Neural-network predictions for possibly hypothetical materials (not simulated directly).

- Cc Ga2Se3(010) on I-42d CuInSe2(110): ML-r2SCAN+rVV10 (remark: this method failed a lab check) ideal work of separation 1.06 J/m2
- CsRbSc2O4 [P-6m2], (10-12) surface: ML-r2SCAN+rVV10 ionization potential 3.12 eV
- tetragonal ordered Tl2Cd0.125Hg0.875Cl4 [P-4m2, tetragonal]: ML-r2SCAN+rVV10 effective mass of a hole (m*h) 2.19 m0
- orthorhombic AlInCa2S5 [Cmc21, orthorhombic]: ML-r2SCAN+rVV10 (remark: without LO-TO splitting) highest Γ-point phonon frequency 523 1/cm
- orthorhombic In4Ta14ZrTe4Se2 [Imma, orthorhombic]: ML-r2SCAN+rVV10 modulus of rigidity 35.1 GPa
- monolayer SnO on Ti2CCl2: ML-r2SCAN+rVV10 unrelaxed interfacial cleavage energy 0.19 J/m2
- tetragonal NiYB4 [I4/mmm, tetragonal]: ML-DFT-r2SCAN modulus of rigidity 147 GPa
- amorphous In0.7Si0.3O1.2N0.3 gate dielectric on GaAs: ML-r2SCAN with hybrid band edges (remark: a learned potential made the glass; this method failed a lab check) CBM of In0.7Si0.3O1.2N0.3 relative to GaAs -0.53 eV
- rhombohedral Sc2La2GeAs2Se [R-3m, rhombohedral], neutral V_{La}, La-rich: ML-r2SCAN+rVV10 E_f 5.76 eV
- film of Rb3AuO (100) on Si (100), coincidence cell 3: ML-r2SCAN+rVV10 (remark: this method failed a lab check) ideal work of separation 1.65 J/m2
- Bi2Al4O9 (010) with a hexagonal La (0001) overlayer: ML-r2SCAN+rVV10 with HSE06 band edges (remark: this method failed a lab check) Schottky barrier Φn 0.33 eV
- monoclinic Cs3SbI(111) [C2/m, monoclinic]: ML-r2SCAN+rVV10 specific surface energy 0.20 J/m2